Q: What does ML-r2SCAN+U and HSE06 give for the sodium manganese vanadium fluoride Na2MnVF10 (P-3m1)?
A: The total (electronic + ionic) dielectric constant is 6.06.

Task: estimate the ML-DFT-r2SCAN result for Ba2CuUO6 (I4/m) (at 300 K).
Answer: κ_L (isotopically pure) 2.29 W m-1 K-1

Task: estimate the ML-r2SCAN+rVV10 result for C12H10I2P2O4Mn (P-1).
Answer: effective mass of a hole (m*_h) 15.0 m_e

Q: What does ML-DFT-HSE06 give for Cs14Ce2ZnSb2MoO4 (P2/m)?
A: The estimated band gap is 0.19 eV.